Surrogate-model predictions

hexagonal Tc(10-10) on a rhombohedral RbLuSe2(0001) substrate
functional: ML-predicted r²SCAN+rVV10
remark: this method failed a lab check: work of separation
work of separation: 0.41 J/m²

Pm-3m RuAl(100) on Pmmn Cu3Al(021)
functional: ML-predicted r²SCAN+rVV10
work of separation: 4.22 J/m²

cubic ScB12(110) on an antifluorite Mg2Si(110) substrate
functional: ML-predicted r²SCAN+rVV10
remark: this method failed a lab check: work of separation
work of separation: 2.48 J/m²

cubic RbCl(100) on a PuBr3-type DyCl3(021) substrate
functional: ML-predicted r²SCAN+rVV10
work of separation: 0.16 J/m²

Ag(111)/Ga2O3(11−20) (corundum structure) interface
functional: ML-predicted r²SCAN+rVV10
remark: this method failed a lab check: a work of adhesion's change between two substrates
work of separation: 0.86 J/m²

bcc Nb(100) on a Heusler Co2MnGe(100) substrate
functional: ML-predicted r²SCAN+rVV10
work of separation: 4.78 J/m²

cubic TiN(100) on a tetragonal WB(112) substrate
functional: ML-predicted r²SCAN+rVV10
work of separation: 2.91 J/m²

AgMg(110)/Sb2O3(100) (valentinite structure) interface
functional: ML-predicted r²SCAN+rVV10
remark: this method failed a lab check: a work of adhesion's change between two substrates
work of separation: 0.3 J/m²

tetragonal TiGa3(001) on an orthorhombic CsS(010) substrate
functional: ML-predicted r²SCAN+rVV10
remark: this method failed a lab check: work of separation
work of separation: 1.01 J/m²

P21212 Pd7Se4(110) on Pnma BaCO3(001)
functional: ML-predicted r²SCAN+rVV10
remark: this method failed a lab check: work of separation
work of separation: 0.71 J/m²

rhombohedral Sb(0001) on a rhombohedral Bi2Se3(0001) substrate
functional: ML-predicted r²SCAN+rVV10
remark: this method failed a lab check: work of separation
work of separation: 0.4 J/m²

cubic ScNiBi(110) on a monoclinic BaBiO3(010) substrate
functional: ML-predicted r²SCAN+rVV10
work of separation: 2.55 J/m²

hexagonal Ta2AlC(0001) on an orthorhombic FeAl6(001) substrate
functional: ML-predicted r²SCAN+rVV10
work of separation: 4.25 J/m²

orthorhombic LaGaO3(001) on a trigonal Si3N4(10-10) substrate
functional: ML-predicted r²SCAN+rVV10
work of separation: 3.93 J/m²

cubic YB6(110) on a tetragonal V5Si3(110) substrate
functional: ML-predicted r²SCAN+rVV10
work of separation: 4.26 J/m²

bcc Na(110) on a cubic BaS(100) substrate
functional: ML-predicted r²SCAN+rVV10
remark: this method failed a lab check: work of separation
work of separation: 0.27 J/m²